Estimated by a model fitted to DFT

1. β-Si3N4, Te at a site normally held by N with In occupying one Si site as its nearest neighbour: ML-estimated HSE06 reaction energy gain for In_Si(-1) + Te_N(+1) → In_Si–Te_N(0) 0.85 eV
2. diamond cubic Si [Fd-3m], first-neighbour pair formed by one Mn atom in an interstitial position and the O_i defect: surrogate HSE06 binding energy (positive if they attract) (Mn_i(+2) + O_i(0) → Mn_i–O_i(+2)) 0.62 eV
3. zinc-blende AlAs [F-43m], Mo in place of one Al atom next to a Mn_i interstitial: surrogate HSE06 (remark: shallow levels aren't counted) E_C − ε(+1/0) 0.91 eV
4. monoclinic ZrO2, Fe at an interstitial site directly beside one La atom in place of a host Zr atom: surrogate HSE06 binding energy associated with La_Zr(-1) + Fe_i(+2) → La_Zr–Fe_i(+1) 0.71 eV
5. cubic diamond (C), nearest-neighbour configuration of one Bi atom in place of a host C atom and the Sn_C substitutional defect: ML-HSE06 (remark: shallow levels aren't counted) transition level above valence band (+2/+1) 0.42 eV
6. θ-Al2O3, nearest-neighbor pair of Li replacing an Al atom and Ca in place of one Al atom: surrogate HSE06 binding energy for E_F pinned at the valence band's top 1 eV
7. zinc-blende GaAs [F-43m], Al on Ga's site next to interstitial C: ML-estimated HSE06 fixed-charge binding energy for Al_Ga(0) + C_i(0) → Al_Ga–C_i(0) 0.34 eV
8. alpha-quartz SiO2 [P3221], Sc at a site normally held by Si in the first coordination shell of the Si vacancy: estimated HSE06 binding energy (positive if they attract) (Sc_Si(-1) + v_Si(-2) → Sc_Si–v_Si(-3)) 0.28 eV
9. SiGe, ordered as zinc blende (the real alloy is random), nearest-neighbor pair of a Cr atom at an interstitial site and substitutional Sc on the Ge sublattice: ML-HSE06 (remark: shallow levels aren't counted) (+1/0) level measured from the valence band maximum 0.49 eV
10. zircon, ZrSiO4, Ca substituting for Zr in the first coordination shell of one Lu atom in place of a host Zr atom: ML-predicted HSE06 charge-neutral pair binding energy 0.54 eV
11. o-HfO2 [Pca21], B on the Hf site paired with Mo on the Hf site: ML-HSE06 (remark: shallow levels aren't counted) transition level above valence band (-4/-5) 5.54 eV
12. Ge [Fd-3m], P_Ge–V_Ge pair in charge state -1, diamond-cubic: surrogate HSE06 rate-limiting migration barrier 1.58 eV
13. rutile GeO2, Pd(i) carrying total charge 0: estimated HSE06 hopping barrier for long-range diffusion 0.39 eV
14. hafnon, HfSiO4, 1NN complex of substitutional S on the O site with the Hf monovacancy: ML-estimated HSE06 binding energy at E_F = the valence band's top 4.62 eV
15. sphalerite ZnSe, Ni interstitial adjacent to Al occupying one Zn site: ML-HSE06 fixed-charge binding energy for Al_Zn(+1) + Ni_i(0) → Al_Zn–Ni_i(+1) 0.1 eV
16. Cu2O [Pn-3m], interstitial Li atom and the Zr_Cu substitutional defect on neighbouring sites: ML-estimated HSE06 binding energy when E_F lies at the conduction band's bottom 0.59 eV